Rough figures, taken from calculations and perturbed at random.

The approximate HSE06 prediction for the complex binding energy (energy cost of separating the pair) for neutral pair from neutral constituents of In on Si's site next to S on Si's site in diamond cubic Si (Fd-3m) is about 2.51 eV.
Within approximate r²SCAN+rVV10 with HSE06 band edges, the conduction band lineup (ZnSiN2 measured from Ca2Sn) for the ZnSiN2(100) (Pna21)/Ca2Sn(101) (Pnma) interface comes to 1.49 eV.
The approximate HSE06 prediction for the complex binding energy (energy cost of separating the pair) for neutral pair from neutral constituents of the V_B–N_B center in h-BN (P63/mmc, #194) (remark: v_B can rearrange into a lower defect) is 3.09 eV.
In the approximate HSE06 description of diffusion of the Ti_Ga-V_Ga complex in β-Ga2O3 (charge state -2), the max. ETS over solute jumps is about 2.8 eV.
In the case of Ge hopping between interstitial positions in zinc-blende ZnTe (charge state 0) (remark: The lowest form's or the saddle's largest moves, in the smaller cell and then in HSE06, add up to over 0.8 Å, so HSE06's value is less sure), the energy barrier for three-dimensional migration from approximate r²SCAN is 0.5 eV.
Next is the N_O–F_O center in ferroelectric orthorhombic HfO2, where approximate HSE06 puts the complex binding energy (energy cost of separating the pair) for F_O^{•} + N_O^{×} -> (F_O-N_O)^{•} at -0.3 eV.
The entry for the V_Ti–Nb_Ti center in rutile (TiO2) (remark: sensitive to the host's soft mode; the host may rearrange around Nb_Ti–v_Ti(0); the host may rearrange around v_Ti(0)) records the approximate HSE06 complex binding energy (energy cost of separating the pair) for neutral pair from neutral constituents as about 1.62 eV.
Property: metastable (5+/6+) thermodynamic transition level above the valence band edge; system: the Cu_i–S_O center in monoclinic HfO2 (P21/c, #14) (remark: S_O–Cu_i(+6) may not be converged; a level of S_O–Cu_i may be missing); approximate HSE06 value: about 0.80 eV.
Turning to Tl substituting for Ge or Si at the Si0.75Ge0.25/Si(110) heterointerface (0.6×10¹⁴/cm²) (remark: the alloy is an ordered stand-in), the approximate r²SCAN energy of segregation to the interface from within Si0.75Ge0.25 amounts to 0.01 eV.
